Approximate values from a learned model (not first-principles results):

Q: What does an ML model of the study of adsorption in HSE06 (starting from r2SCAN+rVV10's structures) give for a Li₄TaNbCu₂S₈(100) slab (space group P2₁/c, monoclinic)?
A: The adsorption energy of O by HSE06 is 1.89 eV.

Q: What does ML-r2SCAN give for the (100) surface of CoIn2Ge (space group Cmce)?
A: The adsorption energy of O by r2SCAN is 0.41 eV.

Task: estimate the ML model of the study of adsorption in HSE06+D4 (starting from r2SCAN's structures) result for a Rb₅Te₅S₂(101) slab (space group C2/m, monoclinic).
Answer: adsorption energy of OH by HSE06+D4 0.22 eV

Task: estimate the ML-r2SCAN result for a SrCo₃As₂(012) slab (space group P-1, triclinic).
Answer: adsorption energy of OH by r2SCAN -1.26 eV